ML-DFT (r2SCAN) gives LaMg3Pa2Cu6 (Fm-3m) a G of 33 GPa.
ML-HSEsol gives In2SbP (P-4m2) an electronic dielectric constant of 12.
ML-DFT (r2SCAN) gives the (0001) face of K2ZnSn (P6_3/mmc) a vacuum work function of 1.4 eV.
ML-r2SCAN+rVV10 predicts that amorphous AlSiNaOx (Al:Si:Na = 49:40:11) (remark: a learned potential made the glass) has a Young's modulus of 87 GPa.
ML-DFT (r2SCAN) predicts that Sr3Cu2Pd7 (R-3m) has a plasma energy of 2.8 eV.
ML-HSE06 with spin–orbit coupling gives the In0.375Ga0.625As0.375P0.625–GaP0.6875As0.3125 heterointerface, (001) orientation, at the in-plane lattice constant of In0.6875Al0.3125P (remark: this method failed a lab check) an Ec(GaAs0.3125P0.6875) - Ec(In0.375Ga0.625As0.375P0.625) of 0.1 eV.
ML-r2SCAN+rVV10 predicts that Ba3Bi2S7 (C2/m) (at 300 K) has a lattice thermal conductivity κl in the absence of isotopic disorder of 0.9 W/m·K.
ML-r2SCAN+rVV10 with HSE06 band edges predicts that Pm-3m Ca3PN(100) contacted by Pnma Co2Si(001), fit 3 (remark: this method failed a lab check) has a ΦBn of 1.3 eV.
an ML model of a learned potential gives amorphous Ge–Te–S (28 at.% Ge, 37 at.% Te and 35 at.% S) a density ρ of 4.1 g cm⁻³.
ML-DFT (r2SCAN) predicts that a film of Cr3Ir on ZrO2 (remark: a learned potential made the glass) has an unrelaxed Wad of 3.1 J/m².
ML-HSE06 with spin–orbit coupling predicts that the In0.9375Al0.0625As0.5P0.5–In0.25Al0.6875Ga0.0625As0.5625Sb0.4375 heterointerface, (001) orientation, at the in-plane lattice constant of InP (remark: this method failed a lab check) has an Ec(In0.25Al0.6875Ga0.0625As0.5625Sb0.4375) - Ec(In0.9375Al0.0625As0.5P0.5) of 0.8 eV.
ML-hybrid DFT (HSE06) gives Lu4TiGe3O14 (P-1) a predicted VBM–CBM gap of 4.8 eV.
ML-DD-RSH-CAM predicts that interstitial beryllium (Be_{i}) in YBe2VN4 (I-42m) (remark: further charges may be stable) has a (+/0) CTL above the VBM of 2.7 eV.
ML-r2SCAN+rVV10 predicts that the (212) surface of Li2ThSe3 (P21/m) has a surface energy per unit area of 0.5 J/m².
ML-DFT (r2SCAN) predicts that RbCaInO3 (Cmcm) has a mh of 2.9 m₀.
ML-r2SCAN with hybrid band edges gives Hf0.6Y0.4O1.8 on InSb (remark: a learned potential made the glass; this method failed a lab check) an Ec(Hf0.6Y0.4O1.8) - Ec(InSb) of 3.3 eV.